Machine-learning estimates, not calculations

orthorhombic barium titanate (010)/rhombohedral bismuth triiodide (01-12) junction by ML-predicted r2SCAN+rVV10 -> separation work 0.5 J/m²
tetragonal Ta4N5(001)/cubic lanthanum tristannide (100) junction by ML-predicted r2SCAN+rVV10 -> separation work 2.1 J/m²